Machine-learning estimates, not calculations

Within ML-predicted r2SCAN+rVV10, a film of NdCd(100) on Ti₆Ge₅(010) is found to have an ideal work of separation (W_sep) of 2.7 J/m².
a film of Cr(111) on Ir(111) was studied in ML-predicted r2SCAN+rVV10, where its ideal work of separation (W_sep) equals 5.2 J/m².
Within ML-predicted r2SCAN+rVV10, a film of Hf₂Te(001) on Rb₂HgO₂(001) (remark: this method failed a lab check: work of separation) is found to have an ideal work of separation (W_sep) of 0.2 J/m².
a film of ScAl₃(100) on ZrC(100) was studied in ML-predicted r2SCAN+rVV10, where its ideal work of separation (W_sep) equals 2.4 J/m².
Within ML-predicted r2SCAN+rVV10, a film of SrTiO₃(110) on LiF(100) is found to have an ideal work of separation (W_sep) of 0.4 J/m².
a film of NbPd₃(101) on LaOS(110) was studied in ML-predicted r2SCAN+rVV10 (remark: this method failed a lab check: work of separation), where its ideal work of separation (W_sep) equals 2.5 J/m².
a film of KDyS₂(101̄4) on BaMgF₄(010) was studied in ML-predicted r2SCAN+rVV10, where its ideal work of separation (W_sep) equals 0.7 J/m².
a film of Ni(111) on Bi(0001) was studied in ML-predicted r2SCAN+rVV10, where its ideal work of separation (W_sep) equals 1.4 J/m².
Within ML-predicted r2SCAN+rVV10, a film of PtGeSe(010) on cubic ZrO₂(110) is found to have an ideal work of separation (W_sep) of 0.5 J/m².
Within ML-predicted r2SCAN+rVV10, a film of V₆C₅(0001) on Pm(0001) is found to have an ideal work of separation (W_sep) of 4 J/m².
Within ML-predicted r2SCAN+rVV10, a film of TaAs(103) on rhombohedral Ga₂O₃(011̄2) (remark: this method failed a lab check: work of separation) is found to have an ideal work of separation (W_sep) of 1 J/m².
Within ML-predicted r2SCAN+rVV10, a film of NiSb₂(010) on SnSe₂(0001) (remark: this method failed a lab check: work of separation) is found to have an ideal work of separation (W_sep) of 0.3 J/m².
Within ML-predicted r2SCAN+rVV10, P6/mmm ZrB2(0001) on P63/mmc Ti3AlC2(0001) is found to have an ideal work of separation (W_sep) of 8.6 J/m².
Zr(0001) on WO2(100) (tugarinovite structure) was studied in ML-predicted r2SCAN+rVV10 (remark: this method has passed no lab check, and failed one on pairs that react), where its separation work equals 3.4 J/m².
Within ML-predicted r2SCAN+rVV10, a film of RbLuO₂(101̄4) on KCuO₂(110) is found to have an ideal work of separation (W_sep) of 0.5 J/m².
Within ML-predicted r2SCAN+rVV10, Pnnm FeSe2(010) on Fm-3m Tl2PtCl6(110) is found to have an ideal work of separation (W_sep) of 0.6 J/m².
a film of TiGe₂(010) on TiSe₂(0001) was studied in ML-predicted r2SCAN+rVV10, where its ideal work of separation (W_sep) equals 0.6 J/m².
Within ML-predicted r2SCAN+rVV10, a film of TaB₂(101̄1) on AlB2-type YSi₂(101̄0) is found to have an ideal work of separation (W_sep) of 2 J/m².
Within ML-predicted r2SCAN+rVV10, a film of SrTiN₂(001) on Sb₂Se₃(100) is found to have an ideal work of separation (W_sep) of 0.5 J/m².
a film of SrBi₂O₄(100) on KSnAs(101̄0) was studied in ML-predicted r2SCAN+rVV10, where its ideal work of separation (W_sep) equals 0.3 J/m².
Within ML-predicted r2SCAN+rVV10, the Mo(110)/C40-structured TaSi₂(101̄1) interface (remark: this method has passed no lab check, and failed one on pairs that react) is found to have a separation work of 4.3 J/m².
Within ML-predicted r2SCAN+rVV10, a film of VN(100) on HoTl(100) is found to have an ideal work of separation (W_sep) of 2.6 J/m².
I4/mmm Ba4As2O(001) on C2/c Ba2ZnO3(001) was studied in ML-predicted r2SCAN+rVV10, where its ideal work of separation (W_sep) equals 1 J/m².
a film of GeSe(100) on SrBiO₃(011) was studied in ML-predicted r2SCAN+rVV10, where its ideal work of separation (W_sep) equals 0.6 J/m².
a film of cubic CdSe(100) on HgI₂(001) was studied in ML-predicted r2SCAN+rVV10, where its ideal work of separation (W_sep) equals 0.3 J/m².
Within ML-predicted r2SCAN+rVV10, a film of WC(112̄0) on SiO₂(001) (P4₁2₁2) (remark: this method failed a lab check: work of separation) is found to have an ideal work of separation (W_sep) of 2.5 J/m².
a film of ScB₂(112̄0) on Ca(111) was studied in ML-predicted r2SCAN+rVV10, where its ideal work of separation (W_sep) equals 2.1 J/m².
a film of YGe₃(001) on Ta(111) was studied in ML-predicted r2SCAN+rVV10, where its ideal work of separation (W_sep) equals 3.5 J/m².
Within ML-predicted r2SCAN+rVV10, TiN(001) on MgWO4(−111) (wolframite structure) (remark: this method failed a lab check: a work of adhesion's change between two substrates) is found to have a separation work of 1.1 J/m².
Within ML-predicted r2SCAN+rVV10, a film of Ta(110) on Cu₂SnS₃(010) (remark: this method failed a lab check: work of separation) is found to have an ideal work of separation (W_sep) of 3.4 J/m².
a film of SnTe(110) on Li₂AgSb(110) was studied in ML-predicted r2SCAN+rVV10, where its ideal work of separation (W_sep) equals 0.9 J/m².
Within ML-predicted r2SCAN+rVV10, a film of MoGe₂(101) on ZrTe(101̄1) is found to have an ideal work of separation (W_sep) of 2.6 J/m².